formula  symmetry  theory  estimated band gap [eV]
ScTa4Ti3  No. 109  ML-r²SCAN  0.00
Hg3S2Se  No. 156  ML-r²SCAN  0.00